{"formula": "Ca2Pd5BaB2", "sg": "P4/mbm", "xc": "ML-r2SCAN", "E_coh [eV/atom]": 4.47}
{"formula": "monoclinic K3RbHf2W12S30", "sg": "#5", "xc": "ML-r2SCAN+rVV10", "E_coh [eV/atom]": 5.46}
{"formula": "cubic LiMnCoGe", "sg": "#216", "xc": "ML-r2SCAN", "E_coh [eV/atom]": 3.55}
{"formula": "monoclinic K8Zn3BeTi4O16", "sg": "#6", "xc": "ML-r2SCAN", "E_coh [eV/atom]": 4.92}
{"formula": "TeAuF7", "sg": "Imma", "xc": "ML-r2SCAN+rVV10", "E_coh [eV/atom]": 3.05}
{"formula": "rhombohedral Cs8OBr3F3", "sg": "#166", "xc": "ML-r2SCAN+rVV10", "E_coh [eV/atom]": 3.27}
{"formula": "RbLiSr2I3Br3", "sg": "P1", "xc": "ML-r2SCAN+rVV10", "E_coh [eV/atom]": 3.50}
{"formula": "monoclinic Co9Ni4Sn3Pt2", "sg": "#11", "xc": "ML-r2SCAN", "E_coh [eV/atom]": 4.60}
{"formula": "hexagonal KRh2", "sg": "#191", "xc": "ML-r2SCAN+rVV10", "E_coh [eV/atom]": 3.70}
{"formula": "orthorhombic Cu6SnSb", "sg": "#25", "xc": "ML-r2SCAN", "E_coh [eV/atom]": 3.58}
{"formula": "Ti3O2Nb2", "sg": "Pmmm", "xc": "ML-r2SCAN", "E_coh [eV/atom]": 6.24}
{"formula": "orthorhombic PbGaF5", "sg": "#19", "xc": "ML-r2SCAN", "E_coh [eV/atom]": 4.19}
{"formula": "monoclinic NaAg7Nb8O24", "sg": "#6", "xc": "ML-r2SCAN", "E_coh [eV/atom]": 5.70}
{"formula": "monoclinic Ta7Te7As4Au7Se10", "sg": "#5", "xc": "ML-r2SCAN+rVV10", "E_coh [eV/atom]": 4.52}
{"formula": "orthorhombic Rb2PtGa", "sg": "#63", "xc": "ML-r2SCAN+rVV10", "E_coh [eV/atom]": 2.96}
{"formula": "monoclinic NaCa3CoO6", "sg": "#5", "xc": "ML-r2SCAN", "E_coh [eV/atom]": 4.93}